Bi2CdSe2S2 (R-3m), (10-11) surface, from the bulk band edges
functional: ML-DFT (r2SCAN)
ionization potential (IP): 5.44 eV

a-N-B-Co (12 at.% B and 5 at.% Co, balance N)
functional: ML-DFT (r2SCAN)
remark: a learned potential made the glass
formation energy per atom (E_form): -0.36 eV per atom